Surrogate-model predictions

AlB2-type ThNi₂(101̄1)/rhombohedral Ba₂NF(0001) interface by surrogate r²SCAN+rVV10 (remark: this method failed a lab check: work of separation) -> work of separation per unit area 1.13 J m⁻²
Pm-3m PrHg(110) on F-43m InSb(110) by surrogate r²SCAN+rVV10 (remark: this method failed a lab check: work of separation) -> work of separation per unit area 1.42 J m⁻²
monoclinic NbSb₂(101̄)/cubic Ir(110) interface by surrogate r²SCAN+rVV10 -> work of separation per unit area 3.4 J m⁻²
A15 Cr₃Si(100)/cubic CdTe(110) interface by surrogate r²SCAN+rVV10 (remark: this method failed a lab check: work of separation) -> work of separation per unit area 1.61 J m⁻²
Pnma TiSi(110) on R-3m Y2C(10-14) by surrogate r²SCAN+rVV10 -> work of separation per unit area 2.24 J m⁻²
monoclinic Sr₂Ru₃O₁₀(100)/rhombohedral SbI₃(0001) interface by surrogate r²SCAN+rVV10 (remark: this method failed a lab check: work of separation) -> work of separation per unit area 0.32 J m⁻²
orthorhombic NiGe(101)/cubic FeCo(110) interface by surrogate r²SCAN+rVV10 -> work of separation per unit area 3.68 J m⁻²
scheelite-type HfGeO₄(112)/zircon-type HfSiO₄(100) interface by surrogate r²SCAN+rVV10 -> work of separation per unit area 2.2 J m⁻²
P4/mbm Nb3Si2(110) on I-42d CuInS2(110) by surrogate r²SCAN+rVV10 (remark: this method failed a lab check: work of separation) -> work of separation per unit area 2.7 J m⁻²
α-Ti₃AlC₂(0001)/tetragonal Ba₂TiSi₂O₈(110) interface by surrogate r²SCAN+rVV10 (remark: this method failed a lab check: work of separation) -> work of separation per unit area 2.35 J m⁻²
film of Pd(111) on M′-fergusonite-structured YTaO₄(1̄11) by surrogate r²SCAN+rVV10 (remark: this method failed a lab check: a work of adhesion's change between two substrates) -> interface separation energy 1.12 J m⁻²
hexagonal Zr(0001)/cubic Cu₃NbSe₄(110) interface by surrogate r²SCAN+rVV10 (remark: this method failed a lab check: work of separation) -> work of separation per unit area 2.39 J m⁻²
film of CuPd(110) on Nb-terminated aluminium diboride-structured NbB₂(0001) by surrogate r²SCAN+rVV10 (remark: this method has passed no lab check, and failed one on pairs that react) -> interface separation energy 4.76 J m⁻²
Fm-3m Co2MnAl(100) on Ibam SiSe2(110) by surrogate r²SCAN+rVV10 (remark: this method failed a lab check: work of separation) -> work of separation per unit area 1.17 J m⁻²
trigonal CaCd₂Sb₂(0001)/rhombohedral RbYS₂(101̄4) interface by surrogate r²SCAN+rVV10 -> work of separation per unit area 0.65 J m⁻²
tetragonal AgIn₅Se₈(001)/rhombohedral SrCN₂(011̄2) interface by surrogate r²SCAN+rVV10 -> work of separation per unit area 0.41 J m⁻²